{"compound": "zirconium oxysulfate (ZrO(SO4))", "space_group": "C2/c", "method": "ML-r2SCAN meta-GGA", "highest longitudinal-optic (LO) polar mode frequency [1/cm]": 1287}
{"compound": "C9H20N2O4", "space_group": "Cmc21", "method": "ML-r2SCAN meta-GGA", "highest longitudinal-optic (LO) polar mode frequency [1/cm]": 3392}
{"compound": "K3La6Rh7S21", "space_group": "Cmc21", "method": "ML-r2SCAN meta-GGA", "highest longitudinal-optic (LO) polar mode frequency [1/cm]": 396}
{"compound": "BaGeB2Te6", "space_group": "P21/m", "method": "ML-r2SCAN meta-GGA", "highest longitudinal-optic (LO) polar mode frequency [1/cm]": 652}
{"compound": "KNaTiF6", "space_group": "Pbcm", "method": "ML-r2SCAN meta-GGA", "highest longitudinal-optic (LO) polar mode frequency [1/cm]": 699}
{"compound": "Ca5Ir2O9", "space_group": "P321", "method": "ML-r2SCAN meta-GGA", "highest longitudinal-optic (LO) polar mode frequency [1/cm]": 671}
{"compound": "aluminium tantalate (AlTaO4)", "space_group": "P42/n", "method": "ML-r2SCAN meta-GGA", "highest longitudinal-optic (LO) polar mode frequency [1/cm]": 945}
{"compound": "K3AuP4", "space_group": "P-62m", "method": "ML-r2SCAN meta-GGA", "highest longitudinal-optic (LO) polar mode frequency [1/cm]": 455}
{"compound": "CsNiOF3", "space_group": "Pbam", "method": "ML-r2SCAN+U and HSE06", "highest longitudinal-optic (LO) polar mode frequency [1/cm]": 1148}
{"compound": "KCd12Si4O18(SO4)2F", "space_group": "R-3m", "method": "ML-r2SCAN meta-GGA", "highest longitudinal-optic (LO) polar mode frequency [1/cm]": 1146}
{"compound": "Tl2InAlSeS3", "space_group": "P1", "method": "ML-r2SCAN meta-GGA", "highest longitudinal-optic (LO) polar mode frequency [1/cm]": 454}
{"compound": "Sr2MgAl2As4", "space_group": "C2/m", "method": "ML-r2SCAN+rVV10 and r2SCAN", "highest longitudinal-optic (LO) polar mode frequency [1/cm]": 399}